Calculated results with some random noise added

rutile SnO2, Ga substituting for Sn with the Al_Sn substitutional defect as its nearest neighbour / approximate HSE06 (remark: the host may rearrange around Al_Sn–Ga_Sn(+1); a lower state of Al_Sn–Ga_Sn(+1) may be missing) / complex binding energy, Al_Sn(0) + Ga_Sn(+1) → Al_Sn–Ga_Sn(+1) 1.01 eV
α-quartz SiO2, complex of C replacing a Si atom and substitutional N on the O sublattice / approximate HSE06 / binding energy (positive if they attract) (C_Si(0) + N_O(0) → C_Si–N_O(0)) 0.92 eV
polar orthorhombic HfO2, substitutional Sc on the Hf site next to substitutional F on the O site / approximate HSE06 / neutral complex dissociation energy 5.31 eV
cubic BAs, Si substituting for B next to an extra, interstitial H atom / approximate HSE06 / binding energy (positive if they attract) (Fermi level at mid-gap) 0.93 eV
InGaZnO4 (P2/m), F interstitial and F on the O sublattice side by side, an ordered alloy / approximate HSE06 (remark: F_i can rearrange into a lower defect) / binding energy associated with F_O(+1) + F_i(0) → F_O–F_i(+1) 0.44 eV
α-Al2O3, substitutional Ge on the Al sublattice paired with Zr at an Al site / approximate HSE06 / binding energy with pair and constituents neutral 2.88 eV
2H-AlN, V_N defect as a nearest neighbour of Ca on the Al sublattice / approximate HSE06 / neutral complex dissociation energy 5.38 eV
diamond-cubic Ge (Fd-3m), N occupying one Ge site with P on the Ge sublattice as its nearest neighbour / approximate HSE06 / binding energy of the complex formed via N_Ge(-1) + P_Ge(+1) → N_Ge–P_Ge(0) 1.24 eV
β-Ga2O3 (C2/m), V_Ga-V_O pair / approximate HSE06 (remark: v_Ga–v_O can rearrange into a lower defect; v_Ga can rearrange into a lower defect) / binding energy of the neutral pair 5.15 eV
Hf0.5Zr0.5O2 in hafnia's polar orthorhombic form, with Hf and Zr in alternate (001) planes, complex of a scandium atom occupying a hafnium site and a hydrogen interstitial / approximate HSE06 / binding energy (positive if they attract) (Sc_Hf(-1) + H_i(-1) → Sc_Hf–H_i(-2)) 0.16 eV
wurtzite ZnO, complex of Cu in place of one Zn atom and an extra, interstitial Li atom / approximate HSE06 / binding energy for E_F pinned at the valence band's top 0.24 eV
ZB GaAs, single Be atom replacing Ga with a vacant As site as its nearest neighbour / approximate HSE06 (remark: v_As can rearrange into a lower defect) / binding energy at E_F = the valence band's top 1.31 eV
monoclinic ZrO2 (P21/c), Si in place of one Zr atom paired with Ti substituting for Zr / approximate HSE06 (remark: the host may rearrange around Si_Zr–Ti_Zr(+3); the host may rearrange around Ti_Zr(+2)) / binding energy for Si_Zr(+1) + Ti_Zr(+2) → Si_Zr–Ti_Zr(+3) 0.18 eV
anatase (TiO2), F_O-Mg_Ti complex / approximate HSE06 / binding energy in the neutral charge state 3.25 eV
4H-SiC, Be_Si substitution paired with P at a Si site / approximate HSE06 / binding energy at E_F = mid-gap 1.12 eV
CuAu-I ordered InGaAs2, Si on Ga's site next to Zn on Ga's site, an ordered alloy / approximate HSE06 / defect-pair binding energy for Si_Ga(+1) + Zn_Ga(-1) → Si_Ga–Zn_Ga(0) 0.41 eV